rubidium magnesium chloride (RbMgCl3) (space group Immm, No. 71) by ML-r²SCAN+rVV10 -> estimated E_g 5.66 eV
monolayer PdS2 on Pt(100) by ML-r²SCAN+rVV10 with HSE06 band edges (remark: this method failed a lab check) -> E_c − E_F at the interface 0.73 eV
In3Sn9Bi2Sb3 (space group P4mm, No. 99) by ML-r²SCAN -> K_0 41.0 GPa
amorphous Ta69Ge31 oxide by ML-r²SCAN with HSE06's shift (remark: a learned potential made the glass; this method failed a lab check) -> estimated Tauc gap 4.88 eV
WReC2 (space group P-6m2, No. 187), (0001) surface by ML-r²SCAN -> specific surface energy 3.71 J/m^2
K8Al2O7 (space group P21/c, No. 14), neutral K vacancy, μ_K at the K-rich limit by ML-r²SCAN+U -> energy of formation 2.69 eV
MgSe0.75Te0.25–Zn0.375Cd0.0625Mg0.5625Se0.8125Te0.1875 heterointerface (substrate: ZnTe(001)) by ML-HSE06 with spin–orbit coupling (remark: this method failed a lab check) -> hole barrier from the first layer into the second layer -0.24 eV
a-Ta19.5Ti10.5O69.9 by ML-r²SCAN+rVV10 (remark: a learned potential made the glass) -> ΔE_form -3.11 eV atom⁻¹
antimonene monolayer/HfTe2 interface by ML-r²SCAN+rVV10 -> energy per unit area to separate the interface into unrelaxed slabs 0.22 J/m^2
NaGeB3O7 (space group Pna21), (010) surface, from the bulk band edges by ML-r²SCAN -> ionisation energy 7.85 eV
Be2ThGeN4 (space group I-42m, No. 121), (103) surface by ML-r²SCAN -> ionisation energy 4.53 eV
CaMg2As2 (space group P-3m1, No. 164) by ML-r²SCAN -> high-frequency relative permittivity 7.69
SrAl3 (space group R-3m, No. 166) by ML-r²SCAN -> modulus of rigidity 34.7 GPa
film of W2B on CdZnTe2(001) by ML-r²SCAN with HSE06 band edges (remark: this method failed a lab check) -> E_c − E_F at the interface 0.81 eV
amorphous Sn39Si31Ga30 oxide by ML-r²SCAN (remark: a learned potential made the glass) -> dielectric constant κ (static) 9.7
In0.625Ga0.375As–In0.25Al0.6875Ga0.0625As heterointerface (substrate: InP(001)) by ML-HSE06 with spin–orbit coupling (remark: this method failed a lab check) -> hole barrier from the first layer into the second layer 0.31 eV
V2O5 (space group P21/m), V vacancy by ML-HSE06 (remark: further charges may be stable) -> (0/−1) acceptor level above the valence band 1.46 eV
Y6Ir23 (space group Fm-3m), (110) surface by ML-r²SCAN -> specific surface energy 2.26 J/m^2
Cd2ZnI6 (space group P21/c) by an ML model of an optimally tuned hybrid with spin-orbit coupling -> estimated E_g 4.06 eV
AlAs/In0.25Ga0.75P on GaSb(001) by ML-HSE06 with spin–orbit coupling (remark: this method failed a lab check) -> hole barrier from the first layer into the second layer -0.25 eV
Sb2OSeS (space group P-1) by ML-HSE06+D3 -> low-frequency dielectric constant 36.1
amorphous germanium-silicon-arsenic-sulfur (21 at.% Ge, 11 at.% Si, 9 at.% As and 59 at.% S) by an ML model of a learned potential -> mass density ρ_m 2.59 g/cm^3
film of Nb3In on ZnSe(001) by ML-r²SCAN with HSE06 band edges (remark: this method failed a lab check) -> E_c − E_F at the interface 1.12 eV
Pt3Ga2As (space group Pnma, No. 62) by ML-r²SCAN -> ΔH_f -0.56 eV atom⁻¹
LiY3Ga2 (space group P-3m1) by ML-r²SCAN -> modulus of rigidity 37.9 GPa
iron-silicon-boron amorphous alloy (71 at.% Fe, 19 at.% Si and 10 at.% B) by ML-r²SCAN (remark: a learned potential made the glass; the modulus is about 15% above a fully relaxed glass's) -> E-modulus 166 GPa
SnS5 (space group C2/m, No. 12) by ML-GW (G₀W₀@r²SCAN) -> estimated E_g 1.82 eV
ScPO (space group Imm2, No. 44) by ML-r²SCAN -> unscreened plasma frequency 3.97 eV
NbCr2 on Si(111) by ML-r²SCAN -> energy per unit interface area 0.31 J/m^2
Sc3HfN4 (space group P63/mmc) by ML-r²SCAN, quasi-harmonic to first order -> direction-averaged linear expansion coefficient α_L(300 K) computed with the r2SCAN functional 7.1 ×10⁻⁶ K⁻¹
yttrium indium oxide (YInO3) (space group R-3, No. 148), migration of the Y vacancy, ion charge: 3, path: the easiest by ML-r²SCAN on a learned potential's paths -> migration energy 2.49 eV
BeTiN2 (space group Pna21, No. 33), (110) surface, from the bulk band edges by ML-r²SCAN -> ionisation energy 5.41 eV